Estimates, from a fitted model

# ML-estimated enthalpy of formation from the elements [eV/atom]; ML-estimated volume per atom [Å³]
Al₂H₇Na = -0.12, 11.11
Ce₀.₇Sm₀.₃Si₂ = -0.67, 19.86
Cu₅S₃ = -0.26, 15.45
NbNdO₇Y₂ = -3.64, 13.52
Hf₀.₀₂₉Mg₀.₀₂₉Al₀.₆₅₉₄In₀.₂₈₂₆N = -1.16, 11.91
GeMoO₄ = -1.97, 10.32
KS2 = -0.80, 27.5
C₂O₂Y₂ = -2.33, 14.39
LaMn₀.₆Ga₀.₄O₃ = -3.02, 12.05
HfSn₁.₉Zn₁.₁ (#221) = -0.31, 20.5
silicon monoselenide (#63) = -0.40, 24.5
BrO₁₀S₃Y = -1.90, 15.27
C₂S = 0.34, 17.11
Zn3O4 = -1.50, 11.28
CrWO6 = -1.82, 14.62
BaGaIn₄ = -0.36, 27.8